ML-r²SCAN gives Sn4Ru2Y3 [C2/m] a ħω_p of 2.49 eV.